According to ML-PBEsol, of the electrons alone, at long wavelengths, CdMgO3Zn [P2_1/m] has a refractive index n of 2.20.
At the ML-HSE06 level, a (1 1 0)-oriented Ca3F8Sr surface [I4/mmm] (from the bulk band edges) shows an electron affinity (EA) of -0.55 eV.
According to ML-r²SCAN, Ag2In6Rh [C2/m] has a spectral reflectance R(λ) at 550 nm of 70.2 %.
According to ML-DD-r²SCANH, F16Se2Si [P2_1/m] has a DD-r2SCANH minimum direct gap minus fundamental gap of 0.006 eV.